- AgCu2ErGa2O6 in C2/m: ML-r²SCAN bulk modulus 151 GPa